Rough figures, taken from calculations and perturbed at random

crystal & space group & system & theory & remark & result \\
\hline
α-quartz silica & P3$_{2}$21, #154 & C$_{Si}$–Na$_{i}$ & approximate hybrid DFT (HSE06) & C_Si–Na_i can rearrange into a lower defect & E$_{bind}$ (isolated defects minus complex) for E$_{F}$ at the VBM -0.47 eV \\
ZnTe & F-43m & Cl on Te's site next to N on Te's site & approximate hybrid DFT (HSE06) & the host may rearrange around Cl_Te–N_Te(-2); the host may rearrange around Cl_Te(-1) & E$_{bind}$ (isolated defects minus complex) for (Cl$_{Te}$-N$_{Te}$)′′ from Cl$_{Te}$′ + N$_{Te}$′ -0.12 eV \\
zinc-blende SiGe & F-43m & B on Ge's site next to B on Ge's site, an ordered alloy & approximate hybrid DFT (HSE06) & - & E$_{bind}$ (isolated defects minus complex) for E$_{F}$ at the CBM -0.27 eV \\
wurtzite gallium nitride & - & As$_{N}$–V$_{N}$ & approximate hybrid DFT (HSE06) & - & E$_{bind}$ (isolated defects minus complex) for E$_{F}$ at midgap 0.26 eV \\
HZO & Pc, #7 & N$_{O}$–Ti$_{Hf}$, modeled as an ordered alloy & approximate hybrid DFT (HSE06) & - & E$_{bind}$ (isolated defects minus complex) for (N$_{O}$-Ti$_{Hf}$)$^{•}$ from N$_{O}^{•}$ + Ti$_{Hf}^{×}$ 0.38 eV \\
bixbyite scandium oxide & - & Mg$_{Sc}$–V$_{O}$ & approximate hybrid DFT (HSE06) & - & E$_{bind}$ (isolated defects minus complex) for E$_{F}$ at the CBM -0.4 eV \\
4H-silicon carbide & - & P$_{C}$–H$_{i}$ & approximate hybrid DFT (HSE06) & - & E$_{bind}$ (isolated defects minus complex) for E$_{F}$ at the CBM 1.34 eV \\
alpha-Al2O3 & R-3c & Ca on Al's site next to Zn on Al's site & approximate hybrid DFT (HSE06) & the host may rearrange around Ca_Al–Zn_Al(+2) & E$_{bind}$ (isolated defects minus complex) for (Ca$_{Al}$-Zn$_{Al}$)$^{••}$ from Ca$_{Al}^{•}$ + Zn$_{Al}^{•}$ 0.53 eV \\
CuAu-I ordered InGaAs$_{2}$ & P$\bar{4}$m2, #115 & Si$_{In}$–V$_{Ga}$, modeled as an ordered alloy & approximate hybrid DFT (HSE06) & Si_In–v_Ga(0) may not be converged; Si_In–v_Ga can rearrange into a lower defect; v_Ga can rearrange into a lower defect & E$_{bind}$ (isolated defects minus complex) for (Si$_{In}$-V$_{Ga}$)$^{×}$ from Si$_{In}^{•}$ + V$_{Ga}$′ 0.97 eV \\
Cu2O & Pn-3m & vacancy of O next to interstitial H & approximate hybrid DFT (HSE06) & the host may rearrange around H_i(-1) & E$_{bind}$ (isolated defects minus complex) for E$_{F}$ at the CBM 0.79 eV \\
monoclinic hafnium oxide & - & La$_{Hf}$–Y$_{Hf}$ & approximate hybrid DFT (HSE06) & - & E$_{bind}$ (isolated defects minus complex) for E$_{F}$ at midgap 0.31 eV \\
HfSiO4 & I41/amd & La on Hf's site next to a vacancy of O & approximate hybrid DFT (HSE06) & some electrons of v_O(-3) may be the host's own & E$_{bind}$ (isolated defects minus complex) for E$_{F}$ at the CBM -1.21 eV \\
β-silicon nitride & - & Al$_{Si}$–Hf$_{Si}$ & approximate hybrid DFT (HSE06) & some electrons of Al_Si–Hf_Si(-3) may be the host's own; some electrons of Hf_Si(-2) may be the host's own & E$_{bind}$ (isolated defects minus complex) for (Al$_{Si}$-Hf$_{Si}$)′′′ from Al$_{Si}$′ + Hf$_{Si}$′′ -0.92 eV \\
β-gallium oxide & - & F$_{O}$–Sn$_{Ga}$ & approximate hybrid DFT (HSE06) & - & E$_{bind}$ (isolated defects minus complex) for neutral pair from neutral constituents 0.12 eV \\
2H-WS2 & P63/mmc & Ta on W's site next to a vacancy of S & approximate hybrid DFT (HSE06) & - & E$_{bind}$ (isolated defects minus complex) for E$_{F}$ at the CBM -0.34 eV \\
hexagonal lanthanum oxide & - & Sr$_{La}$–V$_{La}$ & approximate hybrid DFT (HSE06) & - & E$_{bind}$ (isolated defects minus complex) for E$_{F}$ at the CBM -0.5 eV \\
2H-molybdenum disulfide & P6$_{3}$/mmc, #194 & W$_{Mo}$–V$_{Mo}$ & approximate hybrid DFT (HSE06) & - & E$_{bind}$ (isolated defects minus complex) for E$_{F}$ at midgap -0.1 eV \\
IGZO & P2/m, #10 & Al$_{Zn}$–Al$_{Zn}$, modeled as an ordered alloy & approximate hybrid DFT (HSE06) & - & E$_{bind}$ (isolated defects minus complex) for (Al$_{Zn}$-Al$_{Zn}$)$^{••}$ from Al$_{Zn}^{•}$ + Al$_{Zn}^{•}$ -0.26 eV \\
monoclinic zirconia & P2$_{1}$/c, #14 & C$_{O}$–Cl$_{O}$ & approximate hybrid DFT (HSE06) & a level of C_O–Cl_O may be missing & E$_{bind}$ (isolated defects minus complex) for (C$_{O}$-Cl$_{O}$)$^{••••}$ from C$_{O}^{•••}$ + Cl$_{O}^{•}$ 0.04 eV \\
2H-aluminum nitride & - & Hf$_{Al}$–O$_{N}$ & approximate hybrid DFT (HSE06) & - & E$_{bind}$ (isolated defects minus complex) for (Hf$_{Al}$-O$_{N}$)′′ from Hf$_{Al}$′ + O$_{N}$′ 1.76 eV \\
zinc blende aluminum arsenide & - & Si$_{Al}$–V$_{Al}$ & approximate hybrid DFT (HSE06) & Si_Al–v_Al can rearrange into a lower defect; v_Al can rearrange into a lower defect & E$_{bind}$ (isolated defects minus complex) for (Si$_{Al}$-V$_{Al}$)′′ from Si$_{Al}^{•}$ + V$_{Al}$′′′ 1.21 eV \\
bixbyite indium oxide & - & Al$_{In}$–H$_{i}$ & approximate hybrid DFT (HSE06) & - & E$_{bind}$ (isolated defects minus complex) for Fermi level at the host's own trapped hole's level -0.36 eV \\
cubic yttrium oxide & Ia$\bar{3}$, #206 & Ge$_{Y}$–Hf$_{Y}$ & approximate hybrid DFT (HSE06) & some electrons of Ge_Y(-2) may be the host's own & E$_{bind}$ (isolated defects minus complex) for (Ge$_{Y}$-Hf$_{Y}$)′′ from Ge$_{Y}$′′ + Hf$_{Y}^{×}$ 1.08 eV \\
2H-tungsten diselenide & P6$_{3}$/mmc, #194 & N$_{Se}$–Ta$_{W}$ & approximate hybrid DFT (HSE06) & - & E$_{bind}$ (isolated defects minus complex) for E$_{F}$ at the CBM -0.37 eV \\
anatase titanium dioxide & - & F$_{O}$–N$_{O}$ & approximate hybrid DFT (HSE06) & F_O–N_O(+6) has rearranged away from the named sites; F_O–N_O(+6) may not be converged & E$_{bind}$ (isolated defects minus complex) for (F$_{O}$-N$_{O}$)$^{••••••}$ from F$_{O}^{•}$ + N$_{O}^{•••••}$ -0.15 eV \\
zinc-blende GaAs & F-43m & B on Ga's site next to C on As's site & approximate hybrid DFT (HSE06) & - & E$_{bind}$ (isolated defects minus complex) for (B$_{Ga}$-C$_{As}$)′ from B$_{Ga}^{×}$ + C$_{As}$′ -0.37 eV \\
tetragonal SrTiO3 & I4/mcm & La on Sr's site next to Sc on Ti's site & approximate hybrid DFT (HSE06) & sensitive to the host's soft mode; the perfect host can distort, which the reference lacks & E$_{bind}$ (isolated defects minus complex) for (La$_{Sr}$-Sc$_{Ti}$)$^{×}$ from La$_{Sr}^{•}$ + Sc$_{Ti}$′ -0.3 eV \\
diamond-cubic germanium & Fd$\bar{3}$m, #227 & P$_{Ge}$–F$_{i}$ & approximate hybrid DFT (HSE06) & - & E$_{bind}$ (isolated defects minus complex) for neutral pair from neutral constituents 1.26 eV \\
B4 zinc oxide & - & Ag$_{Zn}$–F$_{O}$ & approximate hybrid DFT (HSE06) & - & E$_{bind}$ (isolated defects minus complex) for E$_{F}$ at the CBM 0.77 eV \\
zircon (ZrSiO$_{4}$) & - & F$_{O}$–V$_{O}$ & approximate hybrid DFT (HSE06) & - & E$_{bind}$ (isolated defects minus complex) for (F$_{O}$-V$_{O}$)$^{•••}$ from F$_{O}^{•}$ + V$_{O}^{••}$ 0.42 eV \\
rhombohedral lanthanum aluminate & R$\bar{3}$c, #167 & F$_{O}$–Mg$_{Al}$ & approximate hybrid DFT (HSE06) & - & E$_{bind}$ (isolated defects minus complex) for (F$_{O}$-Mg$_{Al}$)$^{•}$ from F$_{O}^{•}$ + Mg$_{Al}^{×}$ 0.32 eV \\
ZB indium phosphide & - & O$_{P}$–S$_{P}$ & approximate hybrid DFT (HSE06) & the host may rearrange around O_P–S_P(0) & E$_{bind}$ (isolated defects minus complex) for neutral pair from neutral constituents 1 eV \\